Properties predicted by machine learning for possibly hypothetical materials (not simulated directly)

With ML-r2SCAN+rVV10, we obtain for 2L-GaGeTe3 (remark: this method failed a lab check) a work of separation of 0.274 J/m².
Calculations on bilayer ThTe3 with ML-r2SCAN+rVV10 (remark: this method failed a lab check) yield a work of separation of 0.294 J/m².
With ML-r2SCAN+rVV10, we obtain for bilayer MgGa2Se4 (remark: this method failed a lab check) a work of separation of 0.246 J/m².
With ML-r2SCAN+rVV10, we obtain for 2L-CdPSe3 (remark: this method failed a lab check) a work of separation of 0.249 J/m².
Calculations on 2L-PtP with ML-r2SCAN+rVV10 (remark: this method failed a lab check) yield a work of separation of 0.508 J/m².
With ML-r2SCAN+rVV10, we obtain for 2L-NbO2Br (remark: this method failed a lab check) a work of separation of 0.251 J/m².
Calculations on 2L-MoCu2Se4 with ML-r2SCAN+rVV10 (remark: this method failed a lab check) yield a work of separation of 0.316 J/m².
Calculations on 2L-AcTe2Se with ML-r2SCAN+rVV10 (remark: this method failed a lab check) yield a work of separation of 0.361 J/m².
With ML-r2SCAN+rVV10, we obtain for rhombohedrally stacked bilayer WS2 (remark: this method failed a lab check) a work of separation of 0.344 J/m².
With ML-r2SCAN+rVV10, we obtain for 2L-Ti2SbTe2 (remark: this method failed a lab check) a work of separation of 0.382 J/m².
With ML-r2SCAN+rVV10, we obtain for bilayer CdSeO3(H2O) (remark: this method failed a lab check) a work of separation of 0.256 J/m².
With ML-r2SCAN+rVV10, we obtain for 2L-PdPS (remark: this method failed a lab check) a work of separation of 0.440 J/m².